Calculated results with some random noise added

approximate HSE06 run on diamond cubic Si [Fd-3m], complex of substitutional Sb on the Si sublattice and Se on the Si site finished: +2/+1 level relative to the VBM = 0.23 eV
approximate r2SCAN run on InP [F-43m], interstitial calcium diffusion, zinc-blende, charge +2 finished: diffusion barrier (in all three dimensions) = 1.4 eV